These calculated values have been blurred a little, so none is exact

Within approximate DFT-HSE06, the V_Si–H_i pair in Si is found to have an acceptor ionization energy (0/1-) of 0.8 eV.
The Al_Y–V_Y pair in cubic Y2O3 was studied in approximate DFT-HSE06 (remark: the host may rearrange around Al_Y–v_Y(-1)), where its (1-/3-) charge transition level above the VBM equals 1.46 eV.
Within approximate DFT-HSE06, the point defect Ta_Hf in monoclinic HfO2 (P21/c) is found to have a (1+/0) charge transition level above the VBM of 4.1 eV.
The Mg_Si–V_Si pair in 4H-SiC (P63mc) was studied in approximate DFT-HSE06 (remark: Mg_Si–v_Si(+2) can rearrange into a lower defect; Mg_Si–v_Si can rearrange into a lower defect; at or just beyond a band edge in HSE06), where its (2+/1+) charge transition level above the VBM equals 0.9 eV.
Within approximate DFT-HSE06, the Ge_Si–Mg_Si pair in low quartz (SiO2) is found to have an acceptor ionization energy (0/1-) of 1.76 eV.
Hf on Si's site next to a vacancy of N in beta-Si3N4 (P63/m) was studied in approximate DFT-HSE06, where its (1+/0) charge transition level above the VBM equals 2.06 eV.
Within approximate DFT-HSE06, the Al_B–B_N pair in h-BN (remark: Al_B–B_N(+4) may not be converged; Al_B–B_N(+3) may not be converged) is found to have a (4+/3+) charge transition level above the VBM of 0.3 eV.
Within approximate DFT-HSE06, the In_Ga–V_Ga pair in gallium arsenide (GaAs) (remark: In_Ga–v_Ga can rearrange into a lower defect) is found to have an acceptor ionization energy (0/1-) of -0.06 eV.
The P_Ge–V_Ge pair in quartz-type GeO2 was studied in approximate DFT-HSE06 (remark: the host may rearrange around P_Ge–v_Ge(0); P_Ge–v_Ge can rearrange into a lower defect), where its acceptor ionization energy (0/1-) equals 2.48 eV.
The O_As–V_As pair in aluminum arsenide (AlAs) was studied in approximate DFT-HSE06 (remark: the host may rearrange around O_As–v_As(-1); O_As–v_As(-2) can rearrange into a lower defect; O_As–v_As can rearrange into a lower defect; at or just beyond a band edge in HSE06), where its (1-/2-) charge transition level above the VBM equals 2.45 eV.
Within approximate DFT-HSE06, the Zn_Ga–F_i pair in gallium nitride (GaN) (remark: Zn_Ga–F_i can rearrange into a lower defect) is found to have an acceptor ionization energy (0/1-) of 1.35 eV.
The V_Hf–H_i pair in hafnium zirconium oxide (HfZrO4) (Pc) (ordered mixed crystal) was studied in approximate DFT-HSE06 (remark: the host may rearrange around v_Hf–H_i(+2); a lower state of v_Hf–H_i(+2) may be missing; the host may rearrange around v_Hf–H_i(+1)), where its (2+/1+) charge transition level above the VBM equals 0.63 eV.
Within approximate DFT-HSE06, the Si_Al–V_O pair in sapphire (Al2O3) (remark: Si_Al–v_O(-3) can rearrange into a lower defect; Si_Al–v_O can rearrange into a lower defect) is found to have a (2-/3-) charge transition level above the VBM of 7.49 eV.
S on O's site next to Zn on Ga's site in β-Ga2O3 (C2/m) was studied in approximate DFT-HSE06 (remark: S_O–Zn_Ga(+5) can rearrange into a lower defect; S_O–Zn_Ga(+5) has rearranged away from the named sites; S_O–Zn_Ga(+5) may not be converged; the host may rearrange around S_O–Zn_Ga(+5)), where its (5+/3+) charge transition level above the VBM equals 1.66 eV.
The Re_Mo–V_Mo pair in 2H-MoS2 was studied in approximate DFT-HSE06, where its (1-/2-) charge transition level above the VBM equals 0.32 eV.
The Si_Zr–H_i pair in monoclinic ZrO2 (P21/c) was studied in approximate DFT-HSE06, where its (1+/1-) charge transition level above the VBM equals 3.3 eV.
Within approximate DFT-HSE06, interstitial N in wurtzite AlN (P63mc) is found to have a (3+/2+) charge transition level above the VBM of -0.19 eV.